Predictions of a model fitted to DFT for possibly hypothetical materials:

ML-r2SCAN+rVV10 predicts that Zn2CdTe3 (space group Cc) (at 300 K) has a monoisotopic lattice thermal conductivity of 6.1 W m⁻¹ K⁻¹.
ML-r²SCAN gives TlAlMo2O8 (thallium aluminum molybdate) (space group P-3m1) (at 300 K) a monoisotopic lattice thermal conductivity of 1.65 W m⁻¹ K⁻¹.
ML-r2SCAN+U gives TiCr2CaO6 (space group R3) (at 300 K) a monoisotopic lattice thermal conductivity of 12.3 W m⁻¹ K⁻¹.
ML-r²SCAN gives BeInSiO5H (space group P21/c) (at 300 K) a monoisotopic lattice thermal conductivity of 9.7 W m⁻¹ K⁻¹.
ML-r2SCAN+rVV10 predicts that Ag2Ga2Cd2Te5F3 (space group P212121) has an isotopically pure average lattice thermal conductivity at room temperature (r2SCAN, BTE) of 0.58 W m⁻¹ K⁻¹.
ML-r2SCAN+rVV10 predicts that IrGa2BaS6 (space group P1) (at 300 K) has a monoisotopic lattice thermal conductivity of 1.27 W m⁻¹ K⁻¹.
ML-r2SCAN+rVV10 gives BeSiAs2 (space group I-42d) (at 300 K) a monoisotopic lattice thermal conductivity of 132 W m⁻¹ K⁻¹.
ML-r2SCAN+U predicts that V5LiO7F (space group R3m) (at 300 K) has a monoisotopic lattice thermal conductivity of 12.2 W m⁻¹ K⁻¹.